Machine-learning estimates, not calculations

When I222 Ag$_2$BaSnS$_4$(001) with an I4/mmm Na$_2$HgO$_2$(110) overlayer is calculated with surrogate r2SCAN+rVV10, the work of separation is 0.34 J/m².

We ran surrogate r2SCAN+rVV10 on R-3m CuAlO2(01-12) on I4/mmm Ba2ZrO4(001) and found that its work of separation is 0.98 J/m².

When P6$_3$/mmc Zr(0001) with a P6$_3$/mmc MnSb(10-10) overlayer is calculated with surrogate r2SCAN+rVV10, the work of separation is 2.8 J/m².

When Ima2 Ca$_2$Ga$_2$O$_5$(010) with a Fd-3m YIr$_2$(110) overlayer is calculated with surrogate r2SCAN+rVV10 (remark: this method failed a lab check: work of separation), the work of separation is 2.83 J/m².

When Im-3 IrSb$_3$(110) with an I4/mmm Na$_2$HgO$_2$(110) overlayer is calculated with surrogate r2SCAN+rVV10, the work of separation is 0.78 J/m².

We ran surrogate r2SCAN+rVV10 on I-4 ZnAl$_2$Se$_4$(100) with a Fm-3m Pt(100) overlayer (remark: this method failed a lab check: work of separation) and found that its work of separation is 2.08 J/m².

When Fddd Ag$_2$SO$_4$(001) with a Pnnm FeAs$_2$(010) overlayer is calculated with surrogate r2SCAN+rVV10, the work of separation is 1.18 J/m².

When I4/mmm Ba2SnO4(001) on I-4 ZnGa2Te4(100) is calculated with surrogate r2SCAN+rVV10, the work of separation is 0.33 J/m².

When I4/mmm ZrAl3(001) on P-4m2 AlInAs2(001) [zincblende (100)] is calculated with surrogate r2SCAN+rVV10 (remark: this method failed a lab check: work of separation), the work of separation is 1.66 J/m².

We ran surrogate r2SCAN+rVV10 on P4/mcc NbTe$_4$(100) with a Cmcm NiB(010) overlayer and found that its work of separation is 1.04 J/m².

We ran surrogate r2SCAN+rVV10 on Fd-3m C(111) with a Pm-3m TbHg(111) overlayer (remark: this method failed a lab check: work of separation) and found that its work of separation is 4.01 J/m².

We ran surrogate r2SCAN+rVV10 on Pbca HfO$_2$(011) with a P6$_3$/mmc Ti(0001) overlayer (remark: this method failed a lab check: work of separation) and found that its work of separation is 2.71 J/m².

We ran surrogate r2SCAN+rVV10 on P6/mmm YCu$_5$(10-10) with a Pm-3n Nb$_3$Au(110) overlayer and found that its work of separation is 3.5 J/m².

When Pm-3m CsBr(110) with a F-43m CdSe(110) overlayer is calculated with surrogate r2SCAN+rVV10, the work of separation is 0.35 J/m².

When P6$_3$/mcm Ti$_5$Si$_3$(0001) with a Pm-3m TbZn(111) overlayer is calculated with surrogate r2SCAN+rVV10, the work of separation is 2.98 J/m².

We ran surrogate r2SCAN+rVV10 on Fd-3m C(110) with a Pnma TiSi(001) overlayer (remark: this method failed a lab check: work of separation) and found that its work of separation is 3.52 J/m².

We ran surrogate r2SCAN+rVV10 on Pm-3m LaCd(100) with a Cmcm TiSi$_2$(001) overlayer and found that its work of separation is 2.42 J/m².

When Al (111) [Fm-3m] on top of LaCrO3 (110) [Pnma] is calculated with surrogate r2SCAN+rVV10 (remark: this method failed a lab check: work of separation), the work of separation is 1.89 J/m².

We ran surrogate r2SCAN+rVV10 on P6$_3$/mmc Be(0001) with an I4/mcm W$_5$Si$_3$(110) overlayer and found that its work of separation is 3.99 J/m².

We ran surrogate r2SCAN+rVV10 on Fd-3m YNi2(100) on P6/mmm YCu5(10-10) and found that its work of separation is 2.97 J/m².

We ran surrogate r2SCAN+rVV10 on P63/mmc Zr2InN(10-10) on Im-3m Nb(110) and found that its work of separation is 2.04 J/m².

We ran surrogate r2SCAN+rVV10 on a Cu$_3$Au(111)/Li$_2$CO$_3$(001) (zabuyelite type) stack (remark: this method failed a lab check: a work of adhesion's change between two substrates) and found that its work of separation is 0.52 J/m².

We ran surrogate r2SCAN+rVV10 on RuAl(110) on VSi2(11−21) (C40 structure) (remark: this method has passed no lab check, and failed one on pairs that react) and found that its work of separation is 4 J/m².

We ran surrogate r2SCAN+rVV10 on I-42m V3S(110) on P63/mmc AuSn(10-11) and found that its work of separation is 2.11 J/m².